The ML-estimated band gap energy of BaZn0.5Cd0.5S2 equals 3.19 electron volts. So the ML-estimated volume per atom of GaBaO2F4 is 14.0 Å³.